Predictions of a model fitted to DFT for known or invented materials

With ML-r²SCAN shifted to the HSE06 gap, we obtain for rhombohedral Sn3(PO4)Br3 in R3, #146 an absorption coefficient at 589 nm from direct transitions of 0.0 per μm.
Calculations on tetragonal CaAg2SnS4 in P-42m, #111 with ML-r²SCAN shifted to the HSE06 gap yield an absorption coefficient at 589 nm from direct transitions of 0.8 per μm.